Y2Au3Zn (P63/mmc)
functional: ML-DFT (r2SCAN)
reflectance (450 nm): 50.9 %

Bi2InGe2 (Cmmm)
functional: ML-DFT (r2SCAN)
reflectance (450 nm): 78.0 %

Hf6Ru7Sb16 (Fm-3m)
functional: ML-DFT (r2SCAN)
reflectance (450 nm): 49.5 %

LiY17Al9Ag14 (Immm)
functional: ML-DFT (r2SCAN)
reflectance (450 nm): 48.0 %